Machine-learning estimates.

Crystal, Space group, Method, ρ(300 K) [μΩ·cm]
orthorhombic PdIrCu7, "Pmma, No. 51", ML-r²SCAN, 7